Estimates from a network trained on simulations:

crystal  symmetry  case  method  remark  result
face-centered cubic Pd  -  dilute Zr impurity  ML-DFT-r2SCAN  -  solution energy relative to the elemental solute -3.7 eV
LaH2/InP(001) contact  -  -  ML-DFT-r2SCAN  -  interfacial energy γ -1.0 J m-2
Sr2Hf2Ge15S24  C2/c  -  ML-DFT-HSE06  -  predicted band gap 2.1 eV
non-crystalline Ta0.63Na0.37O1.76  -  -  ML-r2SCAN+rVV10  a learned potential made the glass  formation energy -2.9 eV per atom
Rb4Li8ScSn11O24  P2/m  -  ML-DFT-r2SCAN  -  predicted band gap 1.6 eV
crystalline W3TaC4/a-ZrO2 interface  -  -  ML-DFT-r2SCAN  a learned potential made the glass; this method failed a lab check  effective work function (EWF) 4.0 eV
BaSbO2Cl  Cmcm  C on Sb's site  ML-DFT-HSE06  further charges may be stable  (-/0) charge transition level above the VBM 1.7 eV
non-crystalline Y0.86B0.1Al0.04Ox  -  -  ML-DFT-r2SCAN  a learned potential made the glass  static relative permittivity 17
La2SnTe (lanthanum tin telluride)  P-6m2  (11-21) facet  ML-RPBE  -  RPBE ΔE_ads(*H) -0.3 eV
trigonal SnS2(0001)/rhombohedral RbDyS2(11-20) stack  -  -  ML-r2SCAN+rVV10  this method failed a lab check  work per unit area to separate the interface into two free surfaces 0.3 J m-2
intermetallic Sn4Cu3(10-17) slab  R-3m  -  ML-DFT-r2SCAN  -  work function 4.3 eV
Y2ScRuGa3Ge2  Amm2  -  ML-DFT-r2SCAN  -  intraband plasma frequency 2.1 eV
La2NbO4  P4/mmm  (110) surface  ML-DFT-r2SCAN  -  work function 2.2 eV
Ge4SnB3O2(0001) slab  P-6m2  -  ML-DFT-r2SCAN  -  surface energy σ 0.2 J m-2
intermetallic MnCu6Zn5  Immm  -  ML-DFT-r2SCAN  -  compression modulus 132 GPa
Ca5Cr3O12F  P6_3  -  ML-r2SCAN+U  -  formation energy -2.8 eV per atom